Within ML-r²SCAN+U+rVV10, cubic perovskite thallium manganese fluoride is found to have an incompressibility of 82 GPa.
NbRh/BeTe (001) was studied in ML-DFT-r2SCAN, where its interface energy E_int equals 0.9 J/m^2.
Within ML-DFT-HSE06, a LiTlNiF₆(110) slab (P4₂nm) (from the bulk band edges) is found to have an E_vac − E_VBM of 9.8 eV.
KAgPbAs2S5 (P42/nmc) was studied in ML-r²SCAN+rVV10, where its shear elastic modulus equals 13 GPa.
Within ML-r²SCAN+rVV10, the (001) surface of SnO2 (Pnma) is found to have an E_vac − E_VBM of 7.9 eV.
C₉H₆N₂O₂S (P1̄) was studied in ML-DFT-HSE06, where its high-frequency dielectric constant equals 3.3.
Rb2Zn2As3P3O18 (P-42m) was studied in ML-DFT-HSE06, where its estimated bandgap energy equals 5.5 eV.
Within ML-r²SCAN+rVV10, a neutral Ga monovacancy in GaLiBi₂ (Pmmn) (in the gallium-rich limit) is found to have an energy of formation of 0.6 eV.
Within ML-DFT-r2SCAN, Co₈₂Fe₁₃Hf₅ metallic glass (remark: a learned potential made the glass; the modulus is about 15% above a fully relaxed glass's) is found to have a modulus of elasticity in tension of 158 GPa.
a K₂SrSi₇(100) slab (Cmcm) was studied in ML-DFT-r2SCAN, where its E_surf equals 0.4 J/m^2.
K₅Ac₄Hg₄O₁₆F (I4̄) was studied in ML-DFT-r2SCAN, where its estimated bandgap energy equals 1.0 eV.
Within ML-r²SCAN with HSE06 band edges, Cl at the O position in Pb₃ZrTi₂O₉ (Cm) (growth conditions most conducive to defect formation) (remark: further charges may be stable) is found to have a formation energy ΔE_f with the Fermi level at the center of the bandgap of 1.4 eV.